a-Te-Ta-Ba-Sb (9 at.% Ta, 4 at.% Ba and 4 at.% Sb, balance Te) by ML-r2SCAN+rVV10 (remark: a learned potential made the glass) → Young's modulus E 21.3 GPa
a-B31.4Sr15.4O34.6N18.6 by ML-r2SCAN+rVV10 (remark: a learned potential made the glass) → Young's modulus E 55 GPa
amorphous Zr-Al alloy (36 at.% Al, balance Zr) by ML-r²SCAN (remark: a learned potential made the glass; the modulus is about 15% above a fully relaxed glass's) → Young's modulus E 100 GPa
a-Ga-Zr-Sn-Ti-O (cation ratio Ga:Zr:Sn:Ti = 44:23:21:12) by ML-r2SCAN+rVV10 (remark: a learned potential made the glass) → Young's modulus E 125 GPa
amorphous Zn-Ti-Ta-B alloy (28 at.% Ti, 16 at.% Ta and 5 at.% B, balance Zn) by ML-r²SCAN (remark: a learned potential made the glass; the modulus is about 15% above a fully relaxed glass's) → Young's modulus E 110 GPa
a-Se-Sb-Cu-Ge (30 at.% Sb, 18 at.% Cu and 14 at.% Ge, balance Se) by ML-r2SCAN+rVV10 (remark: a learned potential made the glass) → Young's modulus E 31.3 GPa
a-Te-Zn-In-O (cation ratio Te:Zn:In = 42:33:25) by ML-r2SCAN+rVV10 (remark: a learned potential made the glass) → Young's modulus E 63 GPa
amorphous Ge45Sb9S30Se16 by ML-r2SCAN+rVV10 (remark: a learned potential made the glass) → Young's modulus E 34.0 GPa
a-Nb24.5Mg13.8O35.2N26.5 by ML-r2SCAN+rVV10 (remark: a learned potential made the glass) → Young's modulus E 126 GPa
a-SiC32.333 (mass density 3.218 g cm⁻³) by ML-r2SCAN+rVV10 (remark: a learned potential made the glass) → Young's modulus E 689 GPa
a-Ta-Si-Mg-O (cation ratio Ta:Si:Mg = 63:28:9) by ML-r2SCAN+rVV10 (remark: a learned potential made the glass) → Young's modulus E 84 GPa
amorphous Hf79La15N6 oxide by ML-r2SCAN+rVV10 (remark: a learned potential made the glass) → Young's modulus E 133 GPa
amorphous Nb48Fe43P9 oxide by ML-r2SCAN+rVV10 (remark: a learned potential made the glass) → Young's modulus E 72 GPa
amorphous Ge16Se45Te21S18 by ML-r2SCAN+rVV10 (remark: a learned potential made the glass) → Young's modulus E 14.8 GPa
a-Al17.7Ba13.2Si10.3O55.9N2.9 by ML-r2SCAN+rVV10 (remark: a learned potential made the glass) → Young's modulus E 69 GPa
a-In-Zn-Hf-O (cation ratio In:Zn:Hf = 49:43:8) by ML-r2SCAN+rVV10 (remark: a learned potential made the glass) → Young's modulus E 106 GPa